Neural-network predictions for known or invented materials (not simulated directly):

ML-r²SCAN+rVV10 with HSE06 band edges gives the Ru(10-11)–HfSe<sub>2</sub> monolayer interface (remark: this method failed a lab check) an electron barrier of 0.3 eV.